ML estimates for possibly hypothetical materials (not simulated directly)

TaGe2TeSe homobilayer by ML-r2SCAN+rVV10 (remark: this method failed a lab check) => work of separation 0.361 J/m²